Surrogate-model predictions

hexagonal WC (10-10)/perovskite LaLuO3 (100)
functional: ML-r2SCAN+rVV10
remark: this method failed a lab check: work of separation
work of separation W_sep: 1.79 J/m2

Pt (111) on TiB (101)
functional: ML-r2SCAN+rVV10
remark: this method has passed no lab check, and failed one on pairs that react
work of separation W_sep: 4.55 J/m2

Fm-3m Cu(111) on Pmmn Cu3Al(021)
functional: ML-r2SCAN+rVV10
work of separation W_sep: 3.43 J/m2

B2 YAg (111)/rhombohedral Ni3C (01-12)
functional: ML-r2SCAN+rVV10
work of separation W_sep: 3.97 J/m2

hexagonal TaB2 (0001)/cubic NiMnSb (100)
functional: ML-r2SCAN+rVV10
work of separation W_sep: 3.96 J/m2

cubic RhSi (100)/fcc Al (100)
functional: ML-r2SCAN+rVV10
work of separation W_sep: 2.62 J/m2

tetragonal CuGaSe2 (101)/orthorhombic SiSe2 (010)
functional: ML-r2SCAN+rVV10
work of separation W_sep: 0.37 J/m2

Pnma FeB(110) on R-3m RbHoSe2(10-14)
functional: ML-r2SCAN+rVV10
remark: this method failed a lab check: work of separation
work of separation W_sep: 1.11 J/m2